Neural-network predictions for real and hypothetical materials:

Task: estimate the ML-r²SCAN+rVV10 result for tetragonal CaO2(001) on top of orthorhombic ScSi(001), coincidence cell 3 (remark: this method failed a lab check).
Answer: ideal work of separation (W_sep) 5.41 J/m²